{"formula": "sinnerite (Cu6As4S9)", "case": "Se incorporated on the As sublattice (Se(As)), in the growth environment that most promotes this defect", "xc": "ML-r²SCAN with HSE06 band edges", "remark": "further charges may be stable", "formation energy with Fermi level in mid gap [eV]": 1.2}
{"formula": "AgZn2AlS4", "sg": "I-42m", "case": "vanadium incorporated on the Zn sublattice, in the growth environment that most promotes this defect", "xc": "ML-r²SCAN with HSE06 band edges", "remark": "further charges may be stable", "formation energy with Fermi level in mid gap [eV]": 1.0}
{"formula": "Ag2SiSe3", "sg": "P2_1/c", "case": "P incorporated on the Si sublattice (P(Si)), in the growth environment that most promotes this defect", "xc": "ML-r²SCAN with HSE06 band edges", "remark": "further charges may be stable", "formation energy with Fermi level in mid gap [eV]": 0.8}
{"formula": "Zn2In4GaSiSn2Au2", "sg": "Pmm2", "xc": "ML-DFT-r2SCAN", "formation energy [eV/atom]": -0.1}
{"formula": "amorphous Si57Al43 oxynitride with 18% N", "xc": "ML-DFT-r2SCAN", "remark": "a learned potential made the glass", "static dielectric constant": 6.5}
{"formula": "Sr2Hf2SnO8", "sg": "C2/m", "xc": "ML-DFT-r2SCAN", "hole mass [m_e]": 4}
{"formula": "Nb3Te (100)/BAs (111)B interface, fit 2", "xc": "ML-r²SCAN+rVV10", "remark": "this method failed a lab check", "work of separation [J/m²]": 3.2}
{"formula": "Pnma YCrO3(110) on R-3m Ba3Nb2O8(01-12)", "xc": "ML-r²SCAN+rVV10 with HSE06 band edges", "valence offset (film less substrate) [eV]": 1.4}
{"formula": "Bi2Te3 (0001)/AlGaAs2 (100) [zincblende (110)] interface", "xc": "ML-r²SCAN+rVV10", "remark": "this method failed a lab check", "work of separation [J/m²]": 0.3}
{"formula": "In0.625Ga0.375As0.0625P0.9375/InxGa1−xAs (x = 0.125) heterojunction on a (001) AlAs0.625Sb0.375 substrate", "xc": "ML-HSE06 with spin–orbit coupling", "remark": "this method failed a lab check", "hole barrier from the first layer into the second [eV]": -0.4}
{"formula": "Ba2YNbO6", "sg": "P2_1/c", "xc": "ML-GW (G0W0@r²SCAN)", "predicted band gap [eV]": 5.1}
{"formula": "amorphous In53As47", "xc": "ML-r²SCAN+rVV10", "remark": "a learned potential made the glass", "density [g/cm³]": 6.4}
{"formula": "amorphous B29Cu9Nb62", "xc": "ML-DFT-r2SCAN", "remark": "a learned potential made the glass", "density [g/cm³]": 7.7}
{"formula": "Na4Ga2S5", "sg": "P-1", "case": "neutral S-site vacancy (V(S)), S-rich growth conditions", "xc": "ML-r²SCAN+rVV10", "formation energy [eV]": 2.6}
{"formula": "W3IrC2", "sg": "P-6m2", "xc": "ML-DFT-PBEsol", "resistivity at 300 K [μΩ cm]": 15}
{"formula": "Ca2V2S7", "sg": "C2/c", "case": "Ca migration by the vacancy mechanism, charge: 2, path: the easiest", "xc": "ML-r²SCAN on a learned potential's paths", "migration barrier [eV]": 0.8}
{"formula": "ZrTiAgAu", "sg": "P4mm", "xc": "ML-DFT-r2SCAN", "plasma frequency [eV]": 3.7}
{"formula": "AlTl3Cr2Ga6Se18", "sg": "P-1", "xc": "ML-DFT-r2SCAN", "hole mass [m_e]": 2.7}
{"formula": "RbOH·4H2O", "sg": "P21/c", "xc": "ML-r²SCAN+rVV10", "bulk modulus [GPa]": 22}
{"formula": "amorphous As27Ge8Si14Te51", "xc": "ML-r²SCAN+D3", "remark": "a learned potential made the glass", "predicted gap without tail states [eV]": 1.1}
{"formula": "Np2CrAg2GeS8", "sg": "R3m", "case": "(11-20) facet", "xc": "ML-r²SCAN+rVV10", "surface energy [J/m2]": 0.7}
{"formula": "MgBe3Zn3GeS8", "sg": "P222", "case": "at 300 K", "xc": "ML-r²SCAN+rVV10", "isotopically pure lattice thermal conductivity [W/(m K)]": 6}
{"formula": "MgCuN", "sg": "P4/nmm", "case": "at 300 K", "xc": "ML-DFT-r2SCAN", "isotopically pure lattice thermal conductivity [W/(m K)]": 11}
{"formula": "Co3Ni2BeSn3", "sg": "P6_3/mcm", "case": "(10-11) facet", "xc": "ML-DFT-r2SCAN", "work function [eV]": 4.5}
{"formula": "In0.875Al0.125As0.8125P0.1875/AlxGa1−xSb (x = 0.25) heterojunction on a (001) In0.375Al0.625As substrate", "xc": "ML-HSE06 with spin–orbit coupling", "remark": "this method failed a lab check", "hole barrier from the first layer into the second [eV]": -0.8}
{"formula": "Zn2SnS3Br4F2", "sg": "Pbcm", "xc": "ML-r²SCAN+rVV10", "electron effective mass [m_e]": 1.7}
{"formula": "a-SiO2/a-HfO2 interface with Be–Lu oxide interlayer (cation ratio 50:50, total cation dose 3.6×10¹⁴ cm⁻²)", "xc": "ML-DFT-r2SCAN", "remark": "a learned potential made the glass; this method failed a lab check; the HfO2 is largely crystalline", "threshold shift [V]": -0.13}
{"formula": "CoBi2Se4", "sg": "C2/m", "case": "(1 1 0) facet", "xc": "ML-DFT-r2SCAN", "surface energy [J/m2]": 0.3}
{"formula": "As2S3", "sg": "P2_1/c", "case": "Sn incorporated on the As sublattice (Sn(As))", "xc": "ML-DFT-HSE06", "remark": "further charges may be stable", "transition level above valence band (0/-1) [eV]": 1.0}
{"formula": "SnO2 (100) (rutile structure) covered by Ru (0001)", "xc": "ML-r²SCAN+rVV10", "remark": "this method failed a lab check", "work of separation [J/m²]": 2.2}
{"formula": "MgSnF6", "sg": "R-3", "xc": "ML-DFT-HSE06", "electronic permittivity": 2.0}
{"formula": "Mg3Al2Ag2SnSe3O6", "sg": "C2/c", "xc": "ML-DFT-r2SCAN", "predicted band gap [eV]": 1.1}